Surrogate-model predictions for materials that may not exist (not first-principles results):

crystal, symmetry, theory, remark, highest optical phonon frequency at Γ [cm⁻¹]
Mg2 Mn1 O6 Zr1, "R3, rhombohedral", ML-r2SCAN+U, without LO-TO splitting, 724
Al1 Cd14 Cu1 O16, "P4/mmm, tetragonal", ML-r2SCAN, without LO-TO splitting, 586
Ag2 Ga1 Mg1 Se4, "Pmmm, orthorhombic", ML-r2SCAN+rVV10, without LO-TO splitting, 270
Ga2 Nb3 S6, "P63/mcm, hexagonal", ML-r2SCAN, without LO-TO splitting, 394
strontium phosphate (Sr3(PO4)2), "P2/c, monoclinic", ML-r2SCAN, without LO-TO splitting, 1114
Cs2 In2 O7 Sb2, "P-3m1, trigonal", ML-r2SCAN, without LO-TO splitting, 825
As2 O1 Ra4, "I4mm, tetragonal", ML-r2SCAN+rVV10, without LO-TO splitting, 246
BYNO (Ba2YNbO6), "R3, rhombohedral", ML-r2SCAN, without LO-TO splitting, 796
Cu1 O8 S2 Sr1, "P-1, triclinic", ML-r2SCAN, without LO-TO splitting, 1213
Zn2TiO4, P4122, ML-r2SCAN, without LO-TO splitting, 708
Br1 In1 O4 Y2, "Cmcm, orthorhombic", ML-r2SCAN, without LO-TO splitting, 657
Au1 N2 P1, "I-42d, tetragonal", ML-r2SCAN, without LO-TO splitting, 1085